Q: What does ML-r²SCAN give for Mn₂V₈CrMo (space group Pm, No. 6)?
A: The energy gain of the FM state over the most stable alternative spin configuration is -92 meV per magnetic atom.